Rough figures, taken from calculations and perturbed at random

{"compound": "ferroelectric orthorhombic HfO2", "system": "(Si_Hf–Ta_Hf) defect complex", "method": "approximate HSE", "(-/+) CTL above the VBM [eV]": 5.07}
{"compound": "α-quartz SiO2", "space_group": "P3221", "system": "C on O's site next to interstitial K", "method": "approximate HSE", "(0/+) CTL above the VBM [eV]": 3.6}
{"compound": "monoclinic ordered Hf0.5Zr0.5O2", "space_group": "#7", "system": "(La_Hf–Y_Hf) defect complex, alloy in an ordered configuration", "method": "approximate HSE", "pair binding energy for EF = Ev + Eg/2 (positive = bound) [eV]": 0.38}
{"compound": "4H-SiC", "space_group": "P63mc", "system": "Al on Si's site next to interstitial H", "method": "approximate HSE", "(2-/0) CTL above the VBM [eV]": 2.73}